Output of a DFT surrogate for materials that may not exist

Calculations on a film of Cu2As on BeTe (001) with ML-r2SCAN with HSE06 band edges (remark: this method failed a lab check) yield a Schottky barrier height for electrons of 1.9 eV.
With ML-r2SCAN+U, with HSE06's ε∞, we obtain for TaMgNdSrO6 in R-3 a static dielectric constant of 26.
Calculations on yttrium aluminum silicide (Y2Al3Si) in Pmm2 with ML-r2SCAN meta-GGA yield a predicted E_gap of 0.0 eV.
Calculations on Zn8TeSe7 in F-43m with ML-GW (G₀W₀@r2SCAN) yield a predicted E_gap of 2.4 eV.
Calculations on monolayer InSe on Ni(100) with ML-r2SCAN+rVV10 with HSE06 band edges (remark: this method failed a lab check) yield a Schottky barrier height for electrons of 0.6 eV.
Calculations on cesium potassium phosphide (Cs6K9P5) in P63/mmc with ML-r2SCAN meta-GGA (remark: without LO-TO splitting) yield a highest Γ-point phonon frequency of 222 cm^-1.
Calculations on a β-(In0.75Ga0.25)2O3/β-AlGaO3 heterostructure, coherently strained to (−201)-oriented β-ScGaO3 with an ML model of a dielectric-dependent hybrid + SOC (remark: this method failed a lab check) yield a conduction band step from β-In1.5Ga0.5O3 to β-AlGaO3 of 1.8 eV.
Calculations on the Ga (010)–α-In2Se3 monolayer (tetrahedral In down) interface with ML-r2SCAN+rVV10 with HSE06 band edges (remark: this method failed a lab check) yield a Schottky barrier height for electrons of 0.3 eV.
Calculations on amorphous Y0.7Si0.3O1.41N0.16 on Ge with ML-r2SCAN with hybrid band edges (remark: a learned potential made the glass; this method failed a lab check) yield a conduction band step from Ge to Y0.7Si0.3O1.41N0.16 of 2.8 eV.
Calculations on crystalline CoIrC2 on amorphous Al2O3 with 2 O/nm² between them with ML-r2SCAN meta-GGA (remark: a learned potential made the glass) yield an unrelaxed work of adhesion of 2.0 J/m^2.
With ML-r2SCAN+rVV10, we obtain for calcium palladium oxide (CaPd3O7) in R-3 a modulus of rigidity (G) of 36 GPa.
With ML-r2SCAN+rVV10, we obtain for InSbS4 in I-4 a modulus of rigidity (G) of 11 GPa.
With ML-r2SCAN meta-GGA, we obtain for the Sr-Mg-Au compound Sr2Mg16Au in R3m a plasma frequency ω_p of 3.6 eV.
With ML-r2SCAN+rVV10, we obtain for TaB2 (10-11) grown on NaBiO3 (0001) (remark: this method failed a lab check) an interface separation energy of 3.6 J/m^2.
With ML-r2SCAN+U, we obtain for Si19O30 in P1 a modulus of rigidity (G) of 39 GPa.
With ML-r2SCAN meta-GGA, we obtain for amorphous Si74B26 oxynitride with 32% N (remark: a learned potential made the glass) a static dielectric constant ε_0 of 4.8.